Surrogate-model predictions for known or invented materials (not simulated directly)

I$_{6}$K$_{2}$LiTl$_{3}$ (C2/m, no. 12) | ML-r2SCAN+rVV10 | hole effective mass: 1.07 m_e
Ag3Mg2RuO6 (C2/m) | ML-r2SCAN | hole effective mass: 2.12 m_e
CeO$_{8}$P$_{2}$Sr (I$\bar{4}$m2, no. 119) | ML-r2SCAN | hole effective mass: 3.6 m_e
ordered Cs$_{2}$Rb$_{0.5}$K$_{0.5}$Sb (P$\bar{6}$m2, no. 187) | ML-r2SCAN+rVV10 | hole effective mass: 2.26 m_e
Na2SnSe3 (P21/c) | ML-r2SCAN | hole effective mass: 1.54 m_e
Mn$_{2}$O$_{6}$Zr (P4$_{2}$/nnm, no. 134) | ML-r2SCAN+U | hole effective mass: 2.43 m_e
high-temperature monoclinic BiO$_{4}$P | ML-r2SCAN | hole effective mass: 1.62 m_e
F$_{9}$InSnZr (P$\bar{1}$, no. 2) | ML-r2SCAN | hole effective mass: 2.57 m_e
Sc$_{2}$Te$_{3}$ (R$\bar{3}$m, no. 166) | ML-r2SCAN+rVV10 | hole effective mass: 0.42 m_e
SiSr$_{2}$ (P6, no. 168) | ML-r2SCAN | hole effective mass: 1.12 m_e
ordered ZnIn$_{0.5}$Ga$_{0.5}$AsS (Pm, no. 6) | ML-r2SCAN | hole effective mass: 0.35 m_e
BaMn$_{2}$OSe$_{2}$ (P4/mmm, no. 123) | ML-r2SCAN | hole effective mass: 1.28 m_e
CsK14Rb2Po7At3 (Fm-3m) | ML-r2SCAN+rVV10 | hole effective mass: 3.15 m_e
Br$_{4}$CsMnRb (P2$_{1}$/m, no. 11) | ML-r2SCAN+U+rVV10 | hole effective mass: 2.13 m_e
B$_{2}$S$_{6}$SnSr (R$\bar{3}$, no. 148) | ML-r2SCAN+rVV10 | hole effective mass: 1.35 m_e
Ba$_{2}$Br$_{2}$Cu$_{2}$O$_{11}$S$_{4}$ (P$\bar{1}$, no. 2) | ML-r2SCAN | hole effective mass: 6.6 m_e